{"formula": "ScYCaO4", "sg": "Pnma", "case": "neutral O monovacancy (V_O), O-rich", "xc": "ML-DFT-r2SCAN", "formation energy E_f [eV]": 7.0}
{"formula": "Cr2SnSe5", "sg": "Pnna", "xc": "ML-r2SCAN+rVV10 and PBEsol+U", "static dielectric constant κ": 15}
{"formula": "film of NiSb2 on Si(110)", "xc": "ML-DFT-r2SCAN", "interfacial energy per unit area (γ_int) [J m-2]": 0.6}
{"formula": "RuGdO4", "sg": "C2/c", "case": "Ru self-interstitial (Ru_i), in the growth that favours it most", "xc": "ML-r2SCAN+rVV10 with HSE06 band edges", "remark": "further charges may be stable", "defect formation energy with E_F halfway between the VBM and CBM [eV]": 2.5}
{"formula": "K4NaPu3Ti2O15", "sg": "Pnma", "case": "O vacancy, in the growth that favours it most", "xc": "ML-r2SCAN with HSE06 band edges", "remark": "further charges may be stable", "defect formation energy with E_F halfway between the VBM and CBM [eV]": 0.1}
{"formula": "NdPS", "sg": "Pm", "xc": "ML-DFT-r2SCAN", "remark": "4f levels left out", "estimated bandgap energy [eV]": 0.3}
{"formula": "Pb(001) on top of YAlO3(100) (orthorhombic perovskite structure)", "xc": "ML-r2SCAN+rVV10", "remark": "this method failed a lab check", "work of separation [J m-2]": 0.6}
{"formula": "Zn0.8125Cd0.1875Se/MgS0.875Te0.125 on GaAs(001)", "xc": "ML-HSE06+SOC", "remark": "this method failed a lab check", "valence-band edge of the first layer above that of the second layer [eV]": 0.6}
{"formula": "As65Ge14Te21 glass", "xc": "ML-r2SCAN with HSE06's shift", "remark": "a learned potential made the glass; this method failed a lab check", "estimated Tauc gap [eV]": 0.7}
{"formula": "ZnP2S6", "sg": "C2/c", "case": "Tb-on-Zn substitution (Tb_Zn), in the growth that favours it most", "xc": "ML-r2SCAN with HSE06 band edges", "remark": "further charges may be stable", "defect formation energy with E_F halfway between the VBM and CBM [eV]": 1.8}
{"formula": "Pt2GeSi", "sg": "Pmc21", "case": "(001) surface", "xc": "ML-DFT-r2SCAN", "γ_surf [J m-2]": 1.3}
{"formula": "CuS(001)", "sg": "Pmmn", "xc": "ML-r2SCAN+rVV10", "WF [eV]": 5.5}
{"formula": "WS2 monolayer in contact with Ag(100)", "xc": "ML-r2SCAN+rVV10 with HSE06 band edges", "remark": "this method failed a lab check", "electron injection barrier [eV]": 0.5}
{"formula": "Al2Pt2Sr(001)", "sg": "I4/mmm", "xc": "ML-DFT-r2SCAN", "γ_surf [J m-2]": 1.1}
{"formula": "Ti8C4N3(20-1)", "sg": "C2/m", "xc": "ML-DFT-r2SCAN", "γ_surf [J m-2]": 1.8}
{"formula": "ScAlNb(411)", "sg": "I4/mmm", "xc": "ML-DFT-r2SCAN", "WF [eV]": 3.7}